Predictions of a model fitted to DFT

crystal, method, remark, electron barrier [eV]
monolayer MoS2 on As(0001), ML-r2SCAN+rVV10 with HSE06 band edges, this method failed a lab check, 0.28
SnO monolayer in contact with NiSi₂ (110), ML-r2SCAN+rVV10 with HSE06 band edges, this method failed a lab check, 1.51
monolayer α-In2Se3 (octahedral In down) on Co(10-10), ML-r2SCAN+rVV10 with HSE06 band edges, this method failed a lab check, -0.16
monolayer BiOBr on TiC(100), ML-r2SCAN+rVV10 with HSE06 band edges, this method failed a lab check, -0.20
WS₂ monolayer in contact with TaC (100), ML-r2SCAN+rVV10 with HSE06 band edges, this method failed a lab check, 0.22
monolayer HfSe2 on Ta(110), ML-r2SCAN+rVV10 with HSE06 band edges, this method failed a lab check, 0.30
WSe₂ monolayer in contact with RuO₂ (110), ML-r2SCAN+rVV10 with HSE06 band edges, this method failed a lab check, 1.63
PbI₂ monolayer in contact with TaC (100), ML-r2SCAN+rVV10 with HSE06 band edges, this method failed a lab check, -0.49
Bi₂Te₃ monolayer in contact with Bi (011̄2), ML-r2SCAN+rVV10 with HSE06 band edges, this method failed a lab check, -0.65
InSe monolayer in contact with Mo (100), ML-r2SCAN+rVV10 with HSE06 band edges, this method failed a lab check, 1.05
monolayer ZrNCl on Ir(111), ML-r2SCAN+rVV10 with HSE06 band edges, this method failed a lab check, 0.53
Bi₂Te₃ monolayer in contact with Au (111), ML-r2SCAN+rVV10 with HSE06 band edges, this method failed a lab check, -0.60
SnSe₂ monolayer in contact with Mg (101̄0), ML-r2SCAN+rVV10 with HSE06 band edges, this method failed a lab check, 0.04
WSi₂N₄ monolayer in contact with Ga (010), ML-r2SCAN+rVV10 with HSE06 band edges, this method failed a lab check, 1.43
h-BN monolayer in contact with ZrC (100), ML-r2SCAN+rVV10 with HSE06 band edges, this method failed a lab check, 2.40
WSSe monolayer (Se side down) in contact with Zn (0001), ML-r2SCAN+rVV10 with HSE06 band edges, this method failed a lab check, 0.84